Estimates for ideal, clean interfaces

| compound | theory | remark | work of separation [J/m²] |
|---|---|---|---|
| P6_3/mmc Ru(10-10) on a P2_12_12_1 BeO2H2(011) substrate | ML-r²SCAN+rVV10 | this method failed a lab check: work of separation | 0.83 |
| P4_2/mnm CrO2(101) on a Fm-3m Co2MnAl(111) substrate | ML-r²SCAN+rVV10 | - | 3.55 |